Crystal	Space group	Case	Method	Remark	Result
MgGe₂O₅	P-1	Li_Mg	ML-DD-RSH-CAM	further charges may be stable	acceptor ionization energy (0/−1) 2.29 eV
non-crystalline 65.5SiO₂-17La₂O₃-17.5ZrO₂ (mol%)	-	-	ML-r²SCAN	a learned potential made the glass	low-frequency dielectric constant 11.6
C7H5MnSbO5	P21/c	-	ML-r2SCAN+rVV10	-	heat of formation -0.63 eV/atom
SnCoNi₂	R3m	-	ML-r²SCAN	-	heat of formation 0.05 eV/atom